ML-r²SCAN with hybrid band edges gives gallium nitride covered by amorphous dysprosium(III) sulfide (remark: a learned potential made the glass; this method failed a lab check; 4f levels left out) an electron barrier height of 0.82 eV.

ML-r²SCAN with hybrid band edges predicts that gallium nitride covered by amorphous Hf0.6P0.4O2.2 (remark: a learned potential made the glass; this method failed a lab check) has an electron barrier height of 3.08 eV.

ML-r²SCAN with hybrid band edges gives 4H-SiC covered by amorphous BTmO3 (remark: a learned potential made the glass; this method failed a lab check; 4f levels left out) an electron barrier height of 1.42 eV.

ML-r²SCAN with hybrid band edges gives gallium arsenide covered by amorphous Al0.8Ga0.2O1.5 (remark: a learned potential made the glass; this method failed a lab check) an electron barrier height of 1.49 eV.

ML-r²SCAN with hybrid band edges gives amorphous B0.8Ti0.2O1.16N0.29 on 4H-SiC (remark: a learned potential made the glass; this method failed a lab check) an electron barrier height of 1.27 eV.

ML-r²SCAN with hybrid band edges gives amorphous Al0.6Ge0.4O1.7 on Si (remark: a learned potential made the glass; this method failed a lab check) an electron barrier height of 0.86 eV.

ML-r²SCAN with hybrid band edges predicts that In2AsP covered by amorphous Hf0.6Sc0.4O1.54N0.17 (remark: a learned potential made the glass; this method failed a lab check) has an electron barrier height of 2.78 eV.

ML-r²SCAN with hybrid band edges predicts that silicon covered by amorphous Ge2Y2O7 (remark: a learned potential made the glass; this method failed a lab check) has an electron barrier height of 1.09 eV.

ML-r²SCAN with hybrid band edges predicts that amorphous Mg0.7B0.3O1.15 on Si (remark: a learned potential made the glass; this method failed a lab check) has an electron barrier height of 2.00 eV.

ML-r²SCAN with hybrid band edges gives gallium nitride covered by amorphous GeZrO4 (remark: a learned potential made the glass; this method failed a lab check) an electron barrier height of 1.56 eV.

ML-r²SCAN with hybrid band edges predicts that silicon covered by amorphous Si0.4Ge0.6O2 (remark: a learned potential made the glass; this method failed a lab check) has an electron barrier height of 1.52 eV.

ML-r²SCAN with hybrid band edges predicts that gallium nitride covered by amorphous Pr0.6Si0.4O1.7 (remark: a learned potential made the glass; this method failed a lab check; 4f levels left out) has an electron barrier height of 2.43 eV.

ML-r²SCAN with hybrid band edges gives 4H-SiC covered by amorphous strontium metasilicate (remark: a learned potential made the glass; this method failed a lab check) an electron barrier height of 1.39 eV.

ML-r²SCAN with hybrid band edges gives gallium nitride covered by amorphous La0.5Si0.5O1.5N0.17 (remark: a learned potential made the glass; this method failed a lab check) an electron barrier height of 2.53 eV.

ML-r²SCAN with hybrid band edges gives 4H-SiC covered by amorphous Ti0.8Sc0.2O1.9 (remark: a learned potential made the glass; this method failed a lab check) an electron barrier height of -0.36 eV.

ML-r²SCAN with hybrid band edges gives 4H-SiC covered by amorphous Nb0.8Ca0.2O2.2 (remark: a learned potential made the glass; this method failed a lab check) an electron barrier height of -0.21 eV.